GeSi4C5 (I-4), (110) surface by ML-DFT (r2SCAN) → valence band maximum below the vacuum level 5.66 eV
AlPSb (31.25% Sb)/AlP interface grown on InAs(001) by ML-HSE06+SOC (remark: this method failed a lab check) → barrier height for electrons going from AlP<sub>0.6875</sub>Sb<sub>0.3125</sub> to AlP -0.15 eV
Ba<sub>2</sub>Ge (Fm-3m), (311) surface, from the bulk band edges by ML-hybrid DFT (HSE06) → valence band maximum below the vacuum level 2.36 eV
C<sub>16</sub>H<sub>12</sub> (P2<sub>1</sub>/c) by ML-DFT (r2SCAN) → low-frequency dielectric constant 3.77